Machine-learning estimates for possibly hypothetical materials (not first-principles results)

[ML-r²SCAN] (0001) RbScTe2 surface in No. 166: IP = 1.46 eV
[ML-r²SCAN] 4H-SiC(0001) covered by NiSb2: energy per unit interface area = 1.56 J/m²